At the ML-HSE06 + SOC level, the In0.0625Al0.25Ga0.6875As/ZnxCd1−xSe (x = 0.625) heterojunction (substrate: In0.1875Al0.8125P(001)) (remark: this method failed a lab check) shows a valence-band edge of In0.0625Al0.25Ga0.6875As above that of Zn0.625Cd0.375Se of 0.71 eV. According to ML-r2SCAN+rVV10, a film of monoclinic yttrium niobate (010) on cubic strontium telluride (100) (remark: this method failed a lab check) has an ideal work of separation of 0.53 J/m2. According to ML-DFT-r2SCAN, Al5Ir2La (Immm, no. 71) has a Drude plasma frequency of 4.68 eV. At the ML-DFT-r2SCAN level, LiMg3Ni2La2 (C2/m, no. 12) shows an estimated band-gap energy of 0.00 eV.